formula	symmetry	system	functional	result
SrCe2Ga6	P6/mmm	-	ML-DFT-r2SCAN	elastic constant (C12) 31 GPa
Pb3GdInS6	R-3c, No. 167	(11-20) surface	ML-r²SCAN+rVV10	estimated gap at face 1.5 eV